Estimates for ideal, clean interfaces

We ran ML-estimated r2SCAN+rVV10 on cubic YbIn (110) grown on hexagonal BaAg$_5$ (11-21) and found that its work of separation is 1.7 J m⁻². When hexagonal MoP (0001) grown on trigonal SrMg$_2$N$_2$ (0001) is calculated with ML-estimated r2SCAN+rVV10 (remark: this method failed a lab check: work of separation), the work of separation is 1.56 J m⁻². When Pnma IrSi(011) on P4/mmm FePt(100) is calculated with ML-estimated r2SCAN+rVV10, the work of separation is 3.5 J m⁻². We ran ML-estimated r2SCAN+rVV10 on orthorhombic Y$_3$Ge$_5$ (010) grown on cubic Co$_2$MnSn (111) and found that its work of separation is 3.24 J m⁻². When orthorhombic VB (111) grown on tetragonal TiAl$_3$ (001) is calculated with ML-estimated r2SCAN+rVV10, the work of separation is 3.98 J m⁻². When tetragonal Hf$_2$Si (001) grown on orthorhombic AlGaN$_2$ (010) [wurtzite (10-10)] is calculated with ML-estimated r2SCAN+rVV10 (remark: this method failed a lab check: work of separation), the work of separation is 3.09 J m⁻². We ran ML-estimated r2SCAN+rVV10 on cubic LuRh$_2$ (100) grown on monoclinic CuAl (001) and found that its work of separation is 3.72 J m⁻². We ran ML-estimated r2SCAN+rVV10 on tetragonal Pt$_2$Si (100) grown on cubic LaRh$_2$ (100) and found that its work of separation is 3.17 J m⁻². We ran ML-estimated r2SCAN+rVV10 on tetragonal ThSiO$_4$ (100) grown on trigonal HfS$_2$ (0001) and found that its work of separation is 0.41 J m⁻². We ran ML-estimated r2SCAN+rVV10 on Pm-3m CsPbCl3(100) on Fm-3m SrO(100) and found that its work of separation is 0.56 J m⁻². When cubic Li (100) grown on tetragonal YB$_4$ (001) is calculated with ML-estimated r2SCAN+rVV10, the work of separation is 3.19 J m⁻². We ran ML-estimated r2SCAN+rVV10 on hexagonal YCu$_5$ (11-21) grown on cubic FeNi$_3$ (111) and found that its work of separation is 3.53 J m⁻².